Output of a DFT surrogate for possibly hypothetical materials (not first-principles results):

| formula | symmetry | theory | result |
|---|---|---|---|
| CaYb$_{12}$NiBi$_{11}$ | P4/nmm | ML-r2SCAN+rVV10 | width of the hyperbolic region 0.000 eV |
| Rb$_{6}$CdCl$_{8}$ | Fm-3m | ML-r2SCAN+rVV10 shifted to the HSE06 gap | threshold energy for direct absorption of 10 per micrometer 6.30 eV |
| Sr$_{2}$InGa$_{3}$FeOsO$_{12}$ | P2$_{1}$/c | ML-r2SCAN+U | energy separation to the next conduction band of the same spin 0.00 eV |
| YCuAuIn | F-43m | ML-r2SCAN | total DOS at the Fermi energy 0.350 per eV per atom |